Surrogate-model predictions

## cubic TaN(100) grown on orthorhombic AlGaN₂(110) [wurtzite (10-10)]
estimated r2SCAN+rVV10 results
remark: this method failed a lab check: work of separation
work of separation: 2.3 J/m2

## TiN(001) bonded to Ta₂Si(112) (CuAl2 type)
estimated r2SCAN+rVV10 results
remark: this method has passed no lab check, and failed one on pairs that react
work of separation: 2.7 J/m2

## cubic TmMg(100) grown on cubic La(111)
estimated r2SCAN+rVV10 results
work of separation: 2 J/m2

## P4/nmm ZrS(001) on I4/mmm Ba2ZrO4(001)
estimated r2SCAN+rVV10 results
remark: this method failed a lab check: work of separation
work of separation: 0.4 J/m2

## cubic Pt(111) grown on cubic TiW(100) [bcc (100)]
estimated r2SCAN+rVV10 results
work of separation: 5.7 J/m2

## hexagonal WC(10-10) grown on monoclinic Nb₂Se₃(10-1)
estimated r2SCAN+rVV10 results
work of separation: 0.9 J/m2

## I-42d AgGaS2(101) on I4/mmm K2MgH4(001)
estimated r2SCAN+rVV10 results
work of separation: 0.5 J/m2

## Ba(110) bonded to Zr-terminated CaZrO₃(010) (orthorhombic perovskite type)
estimated r2SCAN+rVV10 results
remark: this method failed a lab check: a work of adhesion's change between two substrates
work of separation: 1.1 J/m2

## orthorhombic Ta₃N₅(001) grown on tetragonal LaOF(101)
estimated r2SCAN+rVV10 results
work of separation: 1.5 J/m2

## hexagonal Hf₃Al₃C₅(0001) grown on hexagonal WC(10-11)
estimated r2SCAN+rVV10 results
work of separation: 3.1 J/m2

## cubic ErMg(111) grown on cubic ScPt(111)
estimated r2SCAN+rVV10 results
work of separation: 3.2 J/m2

## cubic Pd(100) grown on tetragonal PbBrF(001)
estimated r2SCAN+rVV10 results
remark: this method failed a lab check: work of separation
work of separation: 0.8 J/m2

## orthorhombic Ru₂Si(010) grown on monoclinic GdTaO₄(001)
estimated r2SCAN+rVV10 results
remark: this method failed a lab check: work of separation
work of separation: 1.3 J/m2

## tetragonal MnGa(001) grown on cubic Au(100)
estimated r2SCAN+rVV10 results
work of separation: 3.6 J/m2

## orthorhombic SrSi₆N₈(100) grown on tetragonal Ba₂ZrO₄(001)
estimated r2SCAN+rVV10 results
work of separation: 1.2 J/m2

## In(101) on WSi2(110) (molybdenum disilicide structure)
estimated r2SCAN+rVV10 results
remark: this method has passed no lab check, and failed one on pairs that react
work of separation: 1.8 J/m2

## tetragonal FePt(001) grown on orthorhombic PtGe₂(110)
estimated r2SCAN+rVV10 results
work of separation: 3.4 J/m2

## Mo(110) bonded to TiSi(210) (FeB type)
estimated r2SCAN+rVV10 results
remark: this method has passed no lab check, and failed one on pairs that react
work of separation: 4.1 J/m2

## cubic PdSb₂(100) grown on tetragonal Ti₄O₅(001)
estimated r2SCAN+rVV10 results
work of separation: 1.4 J/m2

## Fd-3m YPt2(110) on Fd-3m LuIr2(110)
estimated r2SCAN+rVV10 results
work of separation: 4.6 J/m2

## hexagonal Ti(10-11) grown on cubic TiRu(100)
estimated r2SCAN+rVV10 results
work of separation: 5.8 J/m2

## cubic LaZn(111) grown on monoclinic ZnV₂O₆(10-1)
estimated r2SCAN+rVV10 results
remark: this method failed a lab check: work of separation
work of separation: 3.2 J/m2

## tetragonal MoSi₂(001) grown on monoclinic CuAl(10-1)
estimated r2SCAN+rVV10 results
work of separation: 2.7 J/m2

## P63/mmc Os(10-11) on Pnma Sr2Ge(010)
estimated r2SCAN+rVV10 results
remark: this method failed a lab check: work of separation
work of separation: 2.8 J/m2